{"formula": "DyTcAs2IrRu3", "sg": "Immm", "xc": "ML-r2SCAN+rVV10", "remark": "4f levels left out", "estimated Eg [eV]": 0.0}
{"formula": "In0.25Ga0.75As0.75Sb0.25–Al0.3125Ga0.6875As0.625Sb0.375 heterointerface, (001) orientation, at the in-plane lattice constant of InP", "xc": "ML-HSE06 + spin-orbit coupling", "remark": "this method failed a lab check", "valence band step from the second layer to the first layer [eV]": 0.1}
{"formula": "Ta(111) contact to antimonene monolayer", "xc": "ML-r2SCAN+rVV10 with HSE06 band edges", "remark": "this method failed a lab check", "ΦBn [eV]": 1.2}
{"formula": "amorphous Co71C20Zr9", "xc": "ML-DFT-r2SCAN", "remark": "a learned potential made the glass", "E_form [eV atom⁻¹]": 0.1}